Task: estimate the ML-r²SCAN result for Fr₃Cs₂CuS₈ in No. 15.
Answer: hole mass 6 m_e

Task: estimate the ML-r²SCAN+rVV10 result for Nb₂GaBMo₂O₁₄ in No. 15.
Answer: hole mass 9 m_e

Task: estimate the ML-r²SCAN+rVV10 result for CaMg₄Te₅ in No. 194.
Answer: hole mass 0.7 m_e

Task: estimate the ML-r²SCAN, averaged at 300 K, over all directions result for Ba₂La₂Ti₇O₁₉ in No. 5.
Answer: mean hole mass 4 mₑ

Q: What does ML-r²SCAN give for TlRh₅S₈ in No. 12?
A: The hole mass is 1.6 m_e.

Task: estimate the ML-r²SCAN+rVV10 result for RbNaHfS₃ in No. 15.
Answer: hole mass 1.2 m_e

Task: estimate the ML-r²SCAN result for Fr₃TlV₂O₈ in No. 164.
Answer: hole mass 5 m_e

Task: estimate the ML-r²SCAN result for SrBOF3 in P21/c.
Answer: hole mass 10 m_e

Task: estimate the ML-r²SCAN result for Rb₂Ag₄S₃ in No. 12.
Answer: hole mass 0.5 m_e

Q: What does ML-r²SCAN+rVV10 give for KPb2NpCl8 in P2/m?
A: The hole mass is 20 m_e.

Q: What does ML-r²SCAN+rVV10 give for Na₃KTl₂Br₆ in No. 12?
A: The hole mass is 1.7 m_e.

Task: estimate the ML-r²SCAN+rVV10 result for suredaite (PbSnS₃).
Answer: hole mass 0.9 m_e

Task: estimate the ML-r²SCAN result for Rb₆Mg₄SbAsO₁₂ in No. 38.
Answer: hole mass 5 m_e

Task: estimate the ML-r²SCAN result for Sr₁₀As₃P₃H₂ in No. 193.
Answer: hole mass 0.5 m_e

Q: What does ML-r²SCAN give for Ba₂ZnWN₄ in No. 31?
A: The hole mass is 1.8 m_e.

Task: estimate the ML-r²SCAN+rVV10 result for ZrSnSiO₆ in No. 163.
Answer: hole mass 3.0 m_e

Q: What does ML-r²SCAN+rVV10 give for BaAg₂Se₂ in No. 62?
A: The hole mass is 0.7 m_e.

Q: What does ML-r²SCAN+rVV10 give for AgSbS₃ in No. 148?
A: The hole mass is 1.0 m_e.

Task: estimate the ML-r²SCAN+rVV10 result for Rb₂SrLu₂ZrSc₂S₁₀ in No. 44.
Answer: hole mass 0.8 m_e

Task: estimate the ML-r²SCAN result for FrNd₄EuO₈ in No. 194.
Answer: hole mass 9 m_e

Q: What does ML-r²SCAN give for V3Re3Ge2O19 in P21/m?
A: The hole mass is 7 m_e.

Q: What does ML-r²SCAN give for Ca₂CeTa₂N₆ in No. 139?
A: The hole mass is 0.8 m_e.

Task: estimate the ML-r²SCAN+rVV10 result for C₄₀H₂₆I₂ in No. 5.
Answer: hole mass 7 m_e

Q: What does ML-r²SCAN+rVV10 give for H₂₃C₂₂N₆ClO₄ in No. 164?
A: The hole mass is 9 m_e.